Surrogate-model predictions

α-BiNbO4 (010) with an orthorhombic PtGe2 (010) overlayer
functional: ML-estimated r2SCAN+rVV10
remark: this method failed a lab check: work of separation
interfacial work of separation: 0.8 J m⁻²

Fm-3m SrS(100) on Fm-3m Na2Te(111)
functional: ML-estimated r2SCAN+rVV10
interfacial work of separation: 0.5 J m⁻²